Surrogate-model predictions

| Compound | Functional | Remark | Result |
|---|---|---|---|
| β-W(111) on CaCd2P2(0001) | ML-predicted r2SCAN+rVV10 | this method failed a lab check: work of separation | separation work 3.03 J m⁻² |
| InGaP2(100) [zincblende (110)] on praseodymium oxyiodide (001) | ML-predicted r2SCAN+rVV10 | - | separation work 0.2 J m⁻² |
| P-6m2 WC(11-20) on Pnma TlAgTe(101) | ML-predicted r2SCAN+rVV10 | this method failed a lab check: work of separation | separation work 1.77 J m⁻² |
| trinickel silicide (100) on Ba2ZnBi2(010) | ML-predicted r2SCAN+rVV10 | this method failed a lab check: work of separation | separation work 1.9 J m⁻² |
| platinum ditelluride (0001) on cobalt(II) oxide (100) | ML-predicted r2SCAN+rVV10 | this method failed a lab check: work of separation | separation work 0.69 J m⁻² |
| C2/c LaNbO4(010) on Pna21 CdP2(110) | ML-predicted r2SCAN+rVV10 | - | separation work 0.65 J m⁻² |
| Ga4GeO8(001) on LaCuO2(11-20) | ML-predicted r2SCAN+rVV10 | - | separation work 1.45 J m⁻² |
| nickel monoaluminide (110) on Ti5Al2C3(0001) | ML-predicted r2SCAN+rVV10 | - | separation work 4.17 J m⁻² |
| P63/mcm Zr5Al3C(10-10) on Pm-3m YPt3(110) | ML-predicted r2SCAN+rVV10 | - | separation work 4.81 J m⁻² |
| Re(0001) on ReB2(11−20) (rhenium diboride structure) | ML-predicted r2SCAN+rVV10 | this method has passed no lab check, and failed one on pairs that react | ideal work of separation (W_sep) 5.48 J m⁻² |
| C2/m BaBiO3(10-1) on P21/m TiS3(001) | ML-predicted r2SCAN+rVV10 | - | separation work 0.59 J m⁻² |
| copper germanium telluride (121) on yttrium monosilicide (111) | ML-predicted r2SCAN+rVV10 | - | separation work 1.45 J m⁻² |